compound & symmetry & method & remark & estimated least direct gap slope with log volume [eV] \\
\hline
SrMnNb$_{2}$O$_{8}$ & C2/m & ML-r2SCAN+U & - & -2.5 \\
V$_{2}$InGeO$_{6}$ & P1 & ML-r2SCAN+U & - & 0.5 \\
BaCaMnCdO5 & P-1, No. 2 & ML-r2SCAN+U & - & -2.8 \\
BGaSe$_{3}$ & Pnma & ML-r2SCAN+rVV10 & - & 1.1 \\
ZnZrN$_{2}$ & Pna2$_{1}$ & ML-r²SCAN & - & -1.0 \\
LiZnAs & Cmme & ML-r²SCAN & - & -2.9 \\
C4H4HfO6 & P21212 & ML-r2SCAN+rVV10 & - & 1.2 \\
Sr$_{3}$La$_{3}$YAg$_{4}$Te$_{11}$ & Cmcm & ML-r2SCAN+rVV10 & - & 1.7 \\
Mn2GaCo3O8 & R-3m & ML-r2SCAN+U & - & 0.8 \\
Ag$_{3}$(PO$_{4}$)$_{2}$ & P2$_{1}$/c & ML-r²SCAN & - & -1.1 \\
SmIn3Sn2P2Se12 & Cmc2_1, No. 36 & ML-r2SCAN+rVV10 & 4f levels left out & 2.0 \\
RbVO(P$_{2}$O$_{7}$) & P2$_{1}$/c & ML-r²SCAN & - & -0.9 \\
VMnAs4O12 & P-1 & ML-r2SCAN+U & - & 1.2 \\
CaZnSi$_{2}$O$_{6}$ & C2/c & ML-r²SCAN & - & -4.0 \\
SrCdAsF & P4/nmm & ML-r²SCAN & - & -2.6 \\
K$_{2}$HgSn & Cmcm & ML-r²SCAN & - & 0.7 \\
Bi$_{2}$Sn$_{2}$Te$_{5}$ & R3m & ML-r2SCAN+rVV10 & - & 2.7 \\
MnNb2FeAgF18 & P-1 & ML-r2SCAN+U+rVV10 & - & 0.4 \\
Nb2AlTiO6 & P1 & ML-r2SCAN+U & - & 1.2 \\
Cu$_{2}$FeAlO$_{5}$ & P1 & ML-r2SCAN+U & - & 0.4 \\
Li$_{5}$GaH$_{6}$F$_{2}$ & R3 & ML-r²SCAN & - & -0.6 \\
La2ZnSrO6 & P21/c & ML-r2SCAN+U & - & 0.0 \\
CaTi$_{5}$CoO$_{11}$ & P2$_{1}$/c & ML-r2SCAN+U & - & 2.0 \\
Ho(SeO$_{3}$)Cl & Fmm2 & ML-r²SCAN & 4f levels left out & 1.4 \\
Rb$_{2}$O$_{2}$H$_{2}$SeBr$_{4}$ & Cmc2$_{1}$ & ML-r²SCAN & - & 0.8 \\
CdSb$_{2}$O$_{6}$ & P6$_{3}$/mcm & ML-r²SCAN & - & -5.0 \\
Cs$_{2}$SnGe$_{4}$Te$_{3}$S$_{9}$ & P-6m2 & ML-r2SCAN+rVV10 & - & 0.6 \\
CsCoCuMoF$_{7}$ & Cm & ML-r2SCAN+U & - & -0.1 \\
BeSi$_{15}$SN$_{6}$O$_{9}$ & Fdd2 & ML-r²SCAN & - & 1.2 \\
ZnPO$_{3}$I & P-1 & ML-r²SCAN & - & -0.6 \\
BaEr$_{2}$NiO$_{5}$ & P3m1 & ML-r2SCAN+U & 4f levels left out & 1.9 \\
BaSrPd$_{3}$O$_{8}$ & P-1 & ML-r²SCAN & - & -0.6 \\